chromium(110) in contact with Ti-ended Ti2GaC(0001)
functional: ML-r2SCAN+rVV10
remark: this method failed a lab check
interfacial cleavage energy: 4.5 J/m²

sodium(110) in contact with magnesium tungstate (010)
functional: ML-r2SCAN+rVV10
remark: this method failed a lab check
interfacial cleavage energy: 0.6 J/m²